ML estimates for known or invented materials (not calculations):

At the ML-r²SCAN+rVV10 level, melt-quenched amorphous ZnO–ZrO2–Al2O3 (75.3 mol% ZnO, 17.2 mol% ZrO2, 7.5 mol% Al2O3) (remark: a learned potential made the glass) shows a ΔEf of -2.24 eV/atom.
At the ML-r²SCAN+rVV10 level, melt-quenched amorphous ZnO–Ga2O3–GeO2 (40.7 mol% ZnO, 19.8 mol% Ga2O3, 39.5 mol% GeO2) (remark: a learned potential made the glass) shows a ΔEf of -1.78 eV/atom.